Compound, Functional, Remark, Barrier height for electrons going from Ge to Ti₁O₁.₄₅N₀.₃₆ [eV]
Ge/a-TiO₁.₄₅N₀.₃₆ interface, ML-r2SCAN with hybrid band edges, a learned potential made the glass; this method failed a lab check, 0.8